NiPt<sub>2</sub>Ga (P4/mmm, no. 123)
functional: ML-r2SCAN
minimum unscreened plasma frequency: 3.90 eV

La<sub>8</sub>PtAu<sub>2</sub> (C2/m, no. 12)
functional: ML-r2SCAN
minimum unscreened plasma frequency: 2.07 eV

ZrBa<sub>3</sub>Ni (Pmn2<sub>1</sub>, no. 31)
functional: ML-r2SCAN+rVV10
minimum unscreened plasma frequency: 1.11 eV

Mn<sub>3</sub>Co<sub>2</sub>Ge<sub>5</sub> (C2, no. 5)
functional: ML-r2SCAN
minimum unscreened plasma frequency: 1.50 eV

Y<sub>2</sub>FeRhPd<sub>4</sub> (Amm2, no. 38)
functional: ML-r2SCAN
minimum unscreened plasma frequency: 2.73 eV

La<sub>2</sub>Cu<sub>2</sub>Ag<sub>2</sub>F<sub>13</sub> (Imm2, no. 44)
functional: ML-r2SCAN
minimum unscreened plasma frequency: 0.06 eV

SrAu<sub>2</sub>InSi (P4/nmm, no. 129)
functional: ML-r2SCAN
minimum unscreened plasma frequency: 5.06 eV

La<sub>2</sub>IrGa<sub>3</sub> (Cm, no. 8)
functional: ML-r2SCAN
minimum unscreened plasma frequency: 2.48 eV

Mg<sub>8</sub>Zr<sub>4</sub>Zn<sub>3</sub>Co<sub>6</sub>Cu<sub>2</sub> (R3m, no. 160)
functional: ML-r2SCAN
minimum unscreened plasma frequency: 1.75 eV

Te<sub>2</sub>MgAl<sub>7</sub> (P-4m2, no. 115)
functional: ML-r2SCAN
minimum unscreened plasma frequency: 3.54 eV

Zr3Sc3Al6V4Ni2 (P4/mmm)
functional: ML-r2SCAN
minimum unscreened plasma frequency: 1.23 eV

WSiZr<sub>4</sub> (P-6m2, no. 187)
functional: ML-r2SCAN
minimum unscreened plasma frequency: 2.45 eV

Hf<sub>2</sub>Ni<sub>12</sub>As<sub>7</sub> (Cm, no. 8)
functional: ML-r2SCAN
minimum unscreened plasma frequency: 1.56 eV

GdPdC2 (Amm2)
functional: ML-r2SCAN
minimum unscreened plasma frequency: 1.80 eV

Sc<sub>3</sub>Ru<sub>3</sub>Ga<sub>2</sub>B (P-62m, no. 189)
functional: ML-r2SCAN
minimum unscreened plasma frequency: 1.76 eV

Sr<sub>2</sub>Au<sub>4</sub>Al<sub>3</sub>Si (P-4m2, no. 115)
functional: ML-r2SCAN
minimum unscreened plasma frequency: 2.63 eV